Surrogate-model predictions

## tetragonal Nb5Se4(100)/rhombohedral AlF3(11-20) junction
estimated r2SCAN+rVV10 results
remark: this method failed a lab check: work of separation
work of separation (WoS): 0.7 J/m²

## P63/mmc Er(0001) on I-42d CuGaS2(101)
estimated r2SCAN+rVV10 results
remark: this method failed a lab check: work of separation
work of separation (WoS): 2.82 J/m²

## cubic FeSi(110)/trigonal BeF2(10-11) junction
estimated r2SCAN+rVV10 results
work of separation (WoS): 0.59 J/m²

## monoclinic NbAs2(10-1)/tetragonal Ti5Se4(110) junction
estimated r2SCAN+rVV10 results
work of separation (WoS): 1.02 J/m²